{"formula": "potassium permanganate", "sg": "Pnma, #62", "xc": "ML-DFT (r2SCAN)", "ε_inf": 2.96}
{"formula": "sodium bismuth plutonium oxide (Na2BiPuO6)", "sg": "R3, #146", "xc": "ML-hybrid DFT (HSE06)", "ε_inf": 5.35}